Surrogate-model predictions

α-Al2O3 [R-3c], substitutional C on the O site and Sb at a site normally held by Al side by side | ML-HSE06 | pair binding energy at total charge 0: 3.62 eV
wurtzite GaN [P63mc], nearest-neighbor pair of magnesium in place of one gallium atom and an I_N substitution | ML-estimated HSE06 | pair binding energy for a Fermi level at the conduction band's bottom: 0.91 eV
c-In2O3, complex of a S_O substitution and Zn in place of one In atom | ML-predicted HSE06 (remark: shallow levels aren't counted) | (+1/-1) level measured from the valence band maximum: 2.07 eV
beta-Ga2O3, Mn_Ga-Sb_Ga complex | ML-predicted HSE06 | binding energy associated with Mn_Ga(-1) + Sb_Ga(+2) → Mn_Ga–Sb_Ga(+1): 0.88 eV
cubic diamond (C), first-neighbour pair formed by the H interstitial and the Pt_C substitutional defect | ML-HSE06 | binding energy (positive if they attract) (Pt_C(0) + H_i(0) → Pt_C–H_i(0)): 2.04 eV
ferroelectric orthorhombic HfO2, La substituting for Hf next to a F_i interstitial | ML-estimated HSE06 | reaction energy gain for La_Hf(0) + F_i(+1) → La_Hf–F_i(+1): 1.35 eV
4H-SiC, Cl_C substitution paired with an extra, interstitial sodium atom | ML-HSE06 | charge-neutral pair binding energy: 1.47 eV
wurtzite AlN, lithium at an aluminum site paired with interstitial oxygen | ML-HSE06 (remark: shallow levels aren't counted) | energy of the -2/-4 transition above the valence band top: 4.23 eV
zinc-blende ZnS, F_i interstitial beside a Mn atom occupying a Zn site | ML-HSE06 | binding energy (positive if they attract) (Mn_Zn(0) + F_i(-1) → Mn_Zn–F_i(-1)): 0.23 eV
rock-salt MgO, 1NN complex of Hf substituting for Mg with a single Se atom replacing O | surrogate HSE06 (remark: shallow levels aren't counted) | transition level below conduction band (+3/+2): 6.38 eV
HfZrO4 [Pc], Cu on Zr's site next to Fe on Zr's site, an ordered alloy | ML-predicted HSE06 (remark: shallow levels aren't counted) | (0/-1) level measured from the valence band maximum: 1.04 eV
fluorite CaF2, complex of silicon replacing a calcium atom and a carbon interstitial | estimated HSE06 | binding energy of the complex formed via Si_Ca(+2) + C_i(-1) → Si_Ca–C_i(+1): 3.49 eV
α-quartz GeO2, nearest-neighbour configuration of the Ge vacancy and the Li interstitial | surrogate HSE06 | Fermi-level-dependent binding energy at mid-gap: 1.44 eV
diamond cubic Si [Fd-3m], complex of C at an interstitial site and the Na_i defect at nearest-neighbour separation | ML-estimated HSE06 | pair binding energy (C_i(0) + Na_i(+1) → C_i–Na_i(+1)): 0.64 eV
zinc-blende GaAs [F-43m], Ge_Ga-Ta_Ga pair | estimated HSE06 (remark: shallow levels aren't counted) | transition level for +3/+2 relative to the VBM: 0.32 eV
cubic BN, Nb on B's site next to S on N's site | ML-estimated HSE06 (remark: shallow levels aren't counted) | transition level above valence band (+2/+1): 2.57 eV